| compound | space group | case | functional | energy of formation [eV] |
|---|---|---|---|---|
| Ir<sub>19</sub>In<sub>17</sub>Ge<sub>25</sub> | Cm | neutral Vac<sub>Ir</sub>, μ_Ir at the Ir-rich limit | ML-r²SCAN | 0.01 |
| Ti<sub>12</sub>Nb<sub>8</sub>In<sub>10</sub>C<sub>15</sub> | I-4 | neutral Vac<sub>In</sub>, μ_In at the In-rich limit | ML-r²SCAN | 0.66 |
| o-zirconium(IV) nitride | - | neutral Vac<sub>N</sub>, μ_N at the N-rich limit | ML-r²SCAN | 2.70 |
| Y2Si2O7 | P21/c | neutral O vacancy, O-rich | ML-r²SCAN | 5.95 |